formula	space group	method	result
Y2RhTa	I4/mmm, No. 139	ML-r2SCAN meta-GGA	plasma frequency 3.8 eV
Sc4AuS2	Cmcm	ML-r2SCAN meta-GGA	plasma frequency 2.6 eV
Pd3Ir4Ca2Ge	P-4m2, No. 115	ML-r2SCAN meta-GGA	plasma frequency 3.2 eV
Sn3Sc8PS4	R-3m, No. 166	ML-r2SCAN meta-GGA	plasma frequency 3.2 eV
RhCoTiHf	F-43m, No. 216	ML-r2SCAN meta-GGA	plasma frequency 3.9 eV
CoMg2	Fddd, No. 70	ML-r2SCAN meta-GGA	plasma frequency 3.4 eV
BaPdAl4Ge2	R-3m	ML-r2SCAN meta-GGA	plasma frequency 3.5 eV
Li6Sc10Cu8SiB6	I4mm	ML-r2SCAN meta-GGA	ħω_p (r²SCAN) 2.4 eV